Estimates for ideal, clean interfaces

ML-r2SCAN+rVV10 run on rock salt-type hafnium nitride (001)/palladium(111) interface (remark: this method has passed no lab check, and failed one on pairs that react) finished: work of separation = 4.24 J/m²
ML-r2SCAN+rVV10 run on copper diselenide (001) (Pnnm)/MgAg(100) (Pm-3m) finished: work of separation = 2.52 J/m²
ML-r2SCAN+rVV10 run on titanium(10-10) (P63/mmc)/InGaO3(0001) (P63/mmc) (remark: this method failed a lab check: work of separation) finished: work of separation = 5 J/m²
ML-r2SCAN+rVV10 run on titanium(0001) (P63/mmc)/zinc sulfide (10-10) (P63mc) [4H polytype] (remark: this method failed a lab check: work of separation) finished: work of separation = 2.39 J/m²
ML-r2SCAN+rVV10 run on NdMg2(111) (Fd-3m)/Ta3AlC2(0001) (P63/mmc) finished: work of separation = 3.18 J/m²
ML-r2SCAN+rVV10 run on indium(001) (I4/mmm)/NbIr(101) (P4/mmm) finished: work of separation = 2.42 J/m²
ML-r2SCAN+rVV10 run on antimony(0001) (R-3m)/Cu3Sn(001) (Pmmn) finished: work of separation = 0.64 J/m²
ML-r2SCAN+rVV10 run on Fm-3m Au(110) on Fm-3m Rh2P(110) finished: work of separation = 2.37 J/m²
ML-r2SCAN+rVV10 run on Sc5Si3(0001) (P63/mcm)/Hf5Al3N(0001) (P63/mcm) finished: work of separation = 4.23 J/m²
ML-r2SCAN+rVV10 run on aluminum diboride (10-11) (P6/mmm)/LuMg(110) (Pm-3m) finished: work of separation = 2.74 J/m²
ML-r2SCAN+rVV10 run on HfRu(100) (Pm-3m)/neodymium oxide (0001) (P-3m1) (remark: this method failed a lab check: work of separation) finished: work of separation = 2.03 J/m²
ML-r2SCAN+rVV10 run on barium calcium tungstate (101) (I4/m)/strontium yttrium oxide (100) (Pnma) finished: work of separation = 1.16 J/m²
ML-r2SCAN+rVV10 run on pentatitanium trisilicide (0001) (P63/mcm)/silver(111) (Fm-3m) finished: work of separation = 2.35 J/m²
ML-r2SCAN+rVV10 run on Pm-3m YbIn(111) on Fm-3m Li3Sb(111) (remark: this method failed a lab check: work of separation) finished: work of separation = 1.09 J/m²
ML-r2SCAN+rVV10 run on Ti2GaC(0001) (P63/mmc)/indium bismuthide (001) (P4/nmm) finished: work of separation = 2.59 J/m²
ML-r2SCAN+rVV10 run on thulium(0001) (P63/mmc)/platinum disulfide (0001) (P-3m1) (remark: this method failed a lab check: work of separation) finished: work of separation = 3.21 J/m²
ML-r2SCAN+rVV10 run on Pm-3m ScAl3(110) on Pmc21 InGaN2(100) [wurtzite (11-20)] (remark: this method failed a lab check: work of separation) finished: work of separation = 2.41 J/m²
ML-r2SCAN+rVV10 run on zirconium tritelluride (001) (P21/m)/calcium stannate (001) (Pnma) (remark: this method failed a lab check: work of separation) finished: work of separation = 0.4 J/m²
ML-r2SCAN+rVV10 run on P4/mmm PdHg(101) on P-3m1 Ta2C(01-11) finished: work of separation = 2.69 J/m²
ML-r2SCAN+rVV10 run on NiMnSb(111) (F-43m)/NdZn(100) (Pm-3m) finished: work of separation = 2.64 J/m²
ML-r2SCAN+rVV10 run on tantalum nitride (10-10) (P-6m2)/RbAgO(110) (I4/mmm) (remark: this method failed a lab check: work of separation) finished: work of separation = 0.49 J/m²
ML-r2SCAN+rVV10 run on magnesium(10-11) (P63/mmc)/YbHg(110) (Pm-3m) finished: work of separation = 1.64 J/m²
ML-r2SCAN+rVV10 run on TbHg(110) (Pm-3m)/PtSn(10-11) (P63/mmc) finished: work of separation = 2.77 J/m²
ML-r2SCAN+rVV10 run on FeSi-type rhodium silicide (110)/zirconium(0001) interface (remark: this method has passed no lab check, and failed one on pairs that react) finished: work of separation = 3.96 J/m²
ML-r2SCAN+rVV10 run on bismuth oxyiodide (001) (P4/nmm)/titanium dioxide (100) (P42/mnm) finished: work of separation = 0.17 J/m²
ML-r2SCAN+rVV10 run on SrGa4(112) (I4/mmm)/dysprosium chloride (001) (Cmcm) (remark: this method failed a lab check: work of separation) finished: work of separation = 0.47 J/m²
ML-r2SCAN+rVV10 run on tantalum hemicarbide (0001) (P-3m1)/LiPd(0001) (P-6m2) finished: work of separation = 4.39 J/m²
ML-r2SCAN+rVV10 run on NdZn(111) (Pm-3m)/ThIr5(0001) (P6/mmm) finished: work of separation = 4.68 J/m²
ML-r2SCAN+rVV10 run on I4/mcm Hf2Si(101) on P4/mmm TaRu(101) finished: work of separation = 4.13 J/m²
ML-r2SCAN+rVV10 run on Ba5Ta4O15(0001) (P-3m1)/cesium fluoride (100) (Fm-3m) finished: work of separation = 0.58 J/m²
ML-r2SCAN+rVV10 run on Na3AgO2(110) (Ibam)/zinc gallate (100) (Fd-3m) finished: work of separation = 2.24 J/m²
ML-r2SCAN+rVV10 run on S-terminated 211 MAX-type Ti2SC(0001)/CuPd(110) interface (remark: this method has passed no lab check, and failed one on pairs that react) finished: work of separation = 1.92 J/m²